* amorphous Ca58Ti42 oxide: ML-r2SCAN+rVV10 (remark: a learned potential made the glass) density 3.35 g/cm³
* a-Ga$_{0.72}$Ta$_{0.28}$O$_x$: ML-r2SCAN+rVV10 (remark: a learned potential made the glass) density 6.06 g/cm³
* a-Bi–In–S (58 at.% Bi, 19 at.% In and 23 at.% S): ML-r2SCAN+rVV10 (remark: a learned potential made the glass) density 6.95 g/cm³
* amorphous Al75Si14Nb11 oxide: ML-r2SCAN+rVV10 (remark: a learned potential made the glass) density 3.33 g/cm³